Output of a DFT surrogate for known or invented materials (not simulated directly).

crystal, method, remark, n-SBH [eV]
Hf2Ni on an InAlAs2 (110) substrate, ML-r²SCAN with HSE06 band edges, this method failed a lab check, 0.39
Pd2B on a Ge (111) substrate, ML-r²SCAN with HSE06 band edges, this method failed a lab check, 0.64
"V3Sb on a Si (110) substrate, with In segregation", ML-r²SCAN with HSE06 band edges, this method failed a lab check, 0.42
ZrNi on an InGaP2 (001) substrate, ML-r²SCAN with HSE06 band edges, this method failed a lab check, 0.69
TaRh3 on an InGaAs2 (001) substrate, ML-r²SCAN with HSE06 band edges, this method failed a lab check, 0.03
CuZn on ZnO(000-1), ML-r²SCAN with HSE06 band edges, this method failed a lab check, 0.08
Nb3Sb on a diamond (111) substrate, ML-r²SCAN with HSE06 band edges, this method failed a lab check, 3.99
NbSi2 on CdS(000-1), ML-r²SCAN with HSE06 band edges, this method failed a lab check, 0.34
CuS2 on a 6H-SiC (000-1) substrate, ML-r²SCAN with HSE06 band edges, this method failed a lab check, 1.11
ErH2 on a BeTe (001) substrate, ML-r²SCAN with HSE06 band edges, this method failed a lab check; 4f levels left out, 1.07
PtSi on H-terminated diamond(111), ML-r²SCAN with HSE06 band edges, this method failed a lab check, 4.77
PdBi2 on a β-Ga2O3 (100) substrate, ML-r²SCAN with HSE06 band edges, this method failed a lab check, 0.42
AuCu3 on a F-terminated diamond (111) substrate, ML-r²SCAN with HSE06 band edges, this method failed a lab check, 0.93
"Ta2C on a Si (100) substrate, with S segregation", ML-r²SCAN with HSE06 band edges, this method failed a lab check, 0.27
WNi4 on Ge(111), ML-r²SCAN with HSE06 band edges, this method failed a lab check, 0.63
RhGe on a β-Ga2O3 (100) substrate, ML-r²SCAN with HSE06 band edges, this method failed a lab check, 0.58
ZrN on a Si (110) substrate, ML-r²SCAN with HSE06 band edges, this method failed a lab check, 0.47
Be4B on c-BN(001), ML-r²SCAN with HSE06 band edges, this method failed a lab check, 2.83
Pd3Sn on InAlAs2(001), ML-r²SCAN with HSE06 band edges, this method failed a lab check, 0.62
Os on an O-terminated diamond (110) substrate, ML-r²SCAN with HSE06 band edges, this method failed a lab check, 3.47
VN on a GaN (10-10) substrate, ML-r²SCAN with HSE06 band edges, this method failed a lab check, 0.95
Zn on a GaN (000-1) substrate, ML-r²SCAN with HSE06 band edges, this method failed a lab check, 1.29
V3Pt on a β-Ga2O3 (001) substrate, ML-r²SCAN with HSE06 band edges, this method failed a lab check, 0.05
ZrGe2 on a F-terminated diamond (110) substrate, ML-r²SCAN with HSE06 band edges, this method failed a lab check, 0.55